Estimates from a network trained on simulations for real and hypothetical materials (not simulated directly)

formula; method; remark; work of separation [J m-2]
P63/mmc C(0001) deposited on R-3m RbTbS2(0001); ML-r²SCAN+rVV10; this method failed a lab check; 0.26